Estimated by a model fitted to DFT

{"formula": "Cu₂CdSiTe₄(001) covered by LaMg₂(100)", "xc": "ML-estimated r²SCAN+rVV10", "remark": "this method failed a lab check: work of separation", "separation work [J/m2]": 2.14}
{"formula": "RuAl(100) covered by SrPd₂(111)", "xc": "ML-estimated r²SCAN+rVV10", "separation work [J/m2]": 2.76}
{"formula": "AlGaN₂(010) [wurtzite (10-10)] covered by TlI(010)", "xc": "ML-estimated r²SCAN+rVV10", "separation work [J/m2]": 0.81}
{"formula": "Co(0001) on S-ended Ti2SC(0001) (211 MAX structure)", "xc": "ML-estimated r²SCAN+rVV10", "remark": "this method has passed no lab check, and failed one on pairs that react", "ideal work of separation (W_sep) [J/m2]": 2.09}